Estimated by a model fitted to DFT

Task: estimate the ML-r2SCAN result for substitutional O on the Si sublattice diffusing with a Si vacancy with charge +2 in SiC (4H).
Answer: kinetic barrier to long-range diffusion 5.88 eV

Task: estimate the ML-HSE06 result for Al on Ga's site next to Mo on Ga's site in β-Ga2O3.
Answer: binding energy in the neutral charge state -0.01 eV

Q: What does estimated HSE06 give for P migration by the interstitial mechanism in WSe2 (space group P63/mmc) (bulk 2H, charge -1)?
A: The migration barrier is 1.09 eV.

Task: estimate the estimated HSE06 result for As in place of one Ga atom paired with Li at a Ga site in ZB GaAs (remark: shallow levels aren't counted).
Answer: ε(0/-1) measured down from the conduction band edge 0.29 eV